Estimated by a model fitted to DFT

ML-predicted r²SCAN+rVV10 predicts that LaCuOSe(100) covered by Mo2N(101) (remark: this method failed a lab check: work of separation) has an interfacial work of separation of 2.9 J/m^2. ML-predicted r²SCAN+rVV10 gives HoMg(100) covered by Ra(100) an interfacial work of separation of 1.06 J/m^2. ML-predicted r²SCAN+rVV10 predicts that the InTaO4(−111) (wolframite type)–Mo(110) interface (remark: this method failed a lab check: a work of adhesion's change between two substrates) has an interfacial work of separation of 2.04 J/m^2. ML-predicted r²SCAN+rVV10 gives TiO(20-1) covered by V(100) an interfacial work of separation of 4.47 J/m^2.